Estimated by a model fitted to DFT

tetragonal STO, Co_i-Li_i / ML-estimated HSE06 (remark: shallow levels aren't counted) / transition level above valence band (+4/+3): 0.98 eV
SiC (P63mc), Co migration by the interstitial mechanism, 4H, charge -1 / estimated r2SCAN / migration barrier: 1.94 eV
sapphire (aluminum oxide), Ni_Al-Ni_i / estimated HSE06 / binding energy (positive if they attract) (Fermi level at the conduction band's bottom): 1.05 eV
cubic boron arsenide, v_As-Cu_i / estimated HSE06 / binding energy (positive if they attract) (v_As(-1) + Cu_i(+1) → v_As–Cu_i(0)): 2.6 eV
wurtzite BeO (P63mc), In on Be's site next to a vacancy of O / estimated HSE06 / binding energy (positive if they attract) (In_Be(-1) + v_O(-1) → In_Be–v_O(-2)): 4.58 eV
alpha-quartz GeO2 (P3121), Hf on Ge's site next to Ti on Ge's site / surrogate HSE06 (remark: shallow levels aren't counted) / transition level above valence band (+1/0): 0.59 eV
diamond-cubic germanium, Pt_Ge-Cl_i / estimated HSE06 / binding energy (positive if they attract) (Pt_Ge(0) + Cl_i(+1) → Pt_Ge–Cl_i(+1)): 0.85 eV
HfO2 (Pca21), interstitial H next to interstitial vanadium (V, which isn't a vacancy) / ML-estimated HSE06 / binding energy (positive if they attract) (between neutral defects): 2.31 eV
SnO (tin monoxide) (P4/nmm, no. 129), tungsten interstitial migration, tetragonal, q = +2 / ML-predicted HSE06 / migration barrier: 1.28 eV
alpha-quartz SiO2 (P3221), Fe on Si's site next to N on O's site / estimated HSE06 (remark: shallow levels aren't counted) / transition level above valence band (+2/+1): 0.53 eV
c-silicon, As_Si-K_i / surrogate HSE06 / binding energy (positive if they attract) (As_Si(+1) + K_i(+1) + 2 e⁻ → As_Si–K_i(0)): 0.07 eV
In2O3 (Ia-3), H migration by the interstitial mechanism, bixbyite, charge +1 / ML-predicted HSE06 / migration barrier: 1 eV